Values estimated by a neural network for materials that may not exist.

Crystal & Symmetry & System & Functional & Remark & Result \\
\hline
PtPd2Ru & P4mm & (1 1 2) surface & ML-DFT (r2SCAN) & - & surface energy per unit area 1.92 J/m2 \\
BiThLiTe & P-3m1 & (10-13) surface & ML-DFT (r2SCAN) & - & surface energy per unit area 0.41 J/m2 \\
Nb2Se & P4/nmm & - & ML-DFT (r2SCAN) & - & modulus of elasticity in shear 39.5 GPa \\
cuspidine-type Ga2Gd4O9 & - & (0 0 1) surface, from the bulk band edges & ML-hybrid DFT (HSE06) & - & VBM depth below vacuum 6.44 eV \\
NiPrGe2 & Cmcm & - & ML-DFT (r2SCAN) & - & Drude plasma energy ħΩ_p 4.39 eV \\
TiCu on Si(111) & - & - & ML-DFT (r2SCAN) & - & energy per unit interface area -0.38 J/m2 \\
interface between Hf3Rh5 and AlGaAs2(110) & - & - & ML-r2SCAN with HSE06 band edges & this method failed a lab check & n-type Schottky barrier height 0.82 eV \\
Sm16AsS15 & P4/mmm & - & ML-DFT (r2SCAN) & - & bulk modulus K 92 GPa \\
RaCa2MgSi2O8 & P-3 & - & ML-DFT (r2SCAN) & - & effective mass of electrons 0.42 m₀ \\
NbYO4 & C2/c & - & ML-DFT-PBEsol & - & low-frequency dielectric constant 20.9 \\
GeAsSe glass (atomic ratio Ge:As:Se = 22:55:23) & - & - & ML-r2SCAN+rVV10 & a learned potential made the glass & E-modulus 30.0 GPa \\
Ir2YSi3 & P-3m1 & - & ML-DFT (r2SCAN) & - & predicted band-gap energy 0.00 eV \\
MnZnO2 & P3m1 & - & ML-DFT (r2SCAN) & - & effective mass of electrons 0.262 m₀ \\
Cu4Co6SeS7 & Pmc21 & - & ML-DFT (r2SCAN) & - & m_h* 2.30 m₀ \\
TmNdSe2Te & I4mm & - & ML-DFT (r2SCAN) & - & ΔH_f -1.98 eV per atom \\
crystalline HfTiN2 on top of a-HfSiO4, with 4.5 O/nm² at the interface & - & - & ML-DFT (r2SCAN) & a learned potential made the glass & unrelaxed work of separation 3.51 J/m2 \\
CuZn2TeO6 & R3 & - & ML-DFT (r2SCAN) & - & modulus of elasticity in shear 52 GPa \\
GaAl(SO4)2Cl·14H2O & P-1 & - & ML-r2SCAN+rVV10 & - & ΔH_f -1.25 eV per atom \\
La2Ca2O5 & Pnma & (1 0 0) surface, from the bulk band edges & ML-hybrid DFT (HSE06) & - & VBM depth below vacuum 4.86 eV \\
BeHf8Lu4BaS24 & P-1 & - & ML-r2SCAN and r2SCAN+rVV10 & - & clamped-ion dielectric permittivity ε(∞) 6.08 \\
P-4m2 InGaSb2(100) [zincblende (110)] on Fm-3m CoTe2(111) & - & - & ML-r2SCAN+rVV10 & this method failed a lab check & ideal work of separation (W_sep) 0.81 J/m2 \\
SrP3O7 & Pmmn & (0 1 1) surface, from the bulk band edges & ML-r2SCAN+U & - & VBM depth below vacuum 6.56 eV \\
Si31.05B7.96Al0.8O30.1N30.1 glass & - & - & ML-r2SCAN+rVV10 & a learned potential made the glass & energy of formation ΔE_f -1.85 eV per atom \\
NbPdOs & Im-3m & neutral Nb vacancy, Nb-rich & ML-r2SCAN+rVV10 & - & energy of formation 2.50 eV \\